Rough figures, taken from calculations and perturbed at random

monoclinic HfO2, Lu_Hf-Ta_Hf pair by approximate HSE06 -> transition level below conduction band (-1/-2) 0.62 eV
3C-SiC (space group F-43m), nearest-neighbor pair of a V_Si vacancy and a B atom occupying a Si site by approximate HSE06 (remark: B_Si–v_Si(+1) can rearrange into a lower defect; B_Si–v_Si(0) can rearrange into a lower defect; B_Si–v_Si can rearrange into a lower defect; at or just beyond a band edge in HSE06) -> charge transition level (+1/0) below the conduction band minimum 2.81 eV
Si-I, Bi occupying one Si site and P occupying one Si site on neighbouring sites by approximate HSE06 -> transition level below conduction band (+1/0) 1.4 eV
cuprite Cu2O, Cl on O's site by approximate HSE06 (remark: the host may rearrange around Cl_O(-1)) -> energy of the +1/-1 transition below the conduction band bottom 1.15 eV
monoclinic ZrO2, first-neighbour pair formed by substitutional Si on the Zr site and one N atom in place of a host O atom by approximate HSE06 (remark: N_O–Si_Zr(+5) can rearrange into a lower defect; N_O–Si_Zr(+5) may not be converged; N_O–Si_Zr(+4) has rearranged away from the named sites) -> ε(+5/+4) measured down from the conduction band edge 4.48 eV
HfZrO4 (space group Pc), Ga on Hf's site next to Ta on Hf's site, an ordered alloy by approximate HSE06 (remark: the host may rearrange around Ga_Hf–Ta_Hf(+2)) -> ε(+2/+1) measured down from the conduction band edge 5.06 eV
zinc-blende SiGe, P_Si substitutional defect as a nearest neighbour of the F_i defect, an ordered alloy by approximate HSE06 (remark: P_Si–F_i(+2) can rearrange into a lower defect) -> charge transition level (+2/0) below the conduction band minimum 0.81 eV
α-Al2O3, Si_Al substitution by approximate HSE06 (remark: some electrons of Si_Al(-2) may be the host's own) -> transition level below conduction band (-1/-2) -0.13 eV
zinc-blende AlAs (space group F-43m), extra, interstitial H atom beside C at an As site by approximate HSE06 -> E_C − ε(0/-2) 0.22 eV
bulk 2H-MoS2, substitutional P on the S site next to a vacancy on the Mo sublattice by approximate HSE06 (remark: P_S–v_Mo(0) can rearrange into a lower defect; P_S–v_Mo(-1) can rearrange into a lower defect; P_S–v_Mo can rearrange into a lower defect) -> charge transition level (0/-1) below the conduction band minimum 1.09 eV
sphalerite-type CdTe, substitutional Ga on the Cd site paired with the Te vacancy at nearest-neighbour distance by approximate HSE06 -> energy of the +1/-1 transition below the conduction band bottom -0.09 eV
zinc-blende GaAs (space group F-43m), substitutional Te on the As site paired with Ga substituting for As at nearest-neighbour distance by approximate HSE06 -> distance of the +1/0 level below the conduction band 1.39 eV